Ba3Ti4V4O21 [P4/nmm, #129] was studied in ML-r2SCAN, where its mean electron effective mass equals 1.35 m_e.
SbB3O6 [Pa-3, #205] was studied in ML-r2SCAN, where its mean electron effective mass equals 2.57 m_e.
Tb6NbBr10 [P-1, #2] was studied in ML-r2SCAN+rVV10, where its mean electron effective mass equals 4.1 m_e.
Within ML-r2SCAN, BaSr3Th2O8 [Pbam, #55] is found to have a mean electron effective mass of 0.70 m_e.
Cs3Al4In3Ga2I24 [R-3] was studied in ML-r2SCAN+rVV10, where its mean electron effective mass equals 1.29 m_e.
Within ML-r2SCAN, Sr3In2Ge3O12 [Ia-3d] is found to have a mean electron effective mass of 0.35 m_e.
Within ML-r2SCAN+U, Na4GdFe3O8 [P-1, #2] is found to have a mean electron effective mass of 15.4 m_e.
Within ML-r2SCAN+rVV10, C10H10ClNMo3 [P2_1, #4] is found to have a mean electron effective mass of 7.5 m_e.
Within ML-r2SCAN, Dy2MoO5 [P2/m] is found to have a mean electron effective mass of 2.56 m_e.
Within ML-r2SCAN, BaAu2P4 [I4_1/a, #88] is found to have a mean electron effective mass of 0.41 m_e.
Within ML-r2SCAN+U, Lu3Mn5Co13Cu5O38 [P-6m2, #187] is found to have a mean electron effective mass of 4.1 m_e.
Within ML-r2SCAN+rVV10, NaAs4O6At [P6/mmm, #191] is found to have a mean electron effective mass of 0.44 m_e.
Within ML-r2SCAN+U, CsCoPO4 [P21/c] is found to have a mean electron effective mass of 28 m_e.
In2GaPuCl6 [P2/c, #13] was studied in ML-r2SCAN+rVV10, where its mean electron effective mass equals 26.4 m_e.
Within ML-r2SCAN+rVV10, NpTlOsBr4Cl5 [P1, #1] is found to have a mean electron effective mass of 13.1 m_e.
Within ML-r2SCAN, CuFeO(AsO4) [P2_1/c, #14] is found to have a mean electron effective mass of 14.3 m_e.
Within ML-r2SCAN+rVV10, C15H10ZnO6 [P2/c, #13] is found to have a mean electron effective mass of 5.8 m_e.
Ca4Mg6In5P5N20 [P-1, #2] was studied in ML-r2SCAN, where its mean electron effective mass equals 0.39 m_e.
Within ML-r2SCAN, LaCuZnP2 [P3m1, #156] is found to have a mean electron effective mass of 0.39 m_e.
Ta12MoO33 [C2, #5] was studied in ML-r2SCAN+rVV10, where its mean electron effective mass equals 1.07 m_e.
Within ML-r2SCAN+rVV10, Si9H9BrN2O4 [P-1, #2] is found to have a mean electron effective mass of 2.9 m_e.
CoPaSe4 [P4/nbm, #125] was studied in ML-r2SCAN+U, where its mean electron effective mass equals 2.26 m_e.
Zn3Al2Te6 [R3] was studied in ML-r2SCAN, where its mean electron effective mass equals 0.35 m_e.
Within ML-r2SCAN+U, Ba2MnV2Ni4F21 [C2/c, #15] is found to have a mean electron effective mass of 33 m_e.
NbHBr6 [P-1, #2] was studied in ML-r2SCAN+rVV10, where its mean electron effective mass equals 2.23 m_e.
Within ML-r2SCAN+rVV10, TlTbCl4 [C2/c] is found to have a mean electron effective mass of 1.53 m_e.
La4SnAuO9 [P-1, #2] was studied in ML-r2SCAN, where its mean electron effective mass equals 5.7 m_e.
Within ML-r2SCAN, Ac3YN4 [Pm-3m, #221] is found to have a mean electron effective mass of 0.237 m_e.
Cs4P2S9 [C2/c, #15] was studied in ML-r2SCAN+rVV10, where its mean electron effective mass equals 3.1 m_e.
K2YCr11SnO22 [P-31c, #163] was studied in ML-r2SCAN+U, where its mean electron effective mass equals 9.9 m_e.
Within ML-r2SCAN, Rb2IrTe3O12 [C2/m, #12] is found to have a mean electron effective mass of 2.9 m_e.
NaLi2Al3Si4C7 [Cc, #9] was studied in ML-r2SCAN, where its mean electron effective mass equals 0.54 m_e.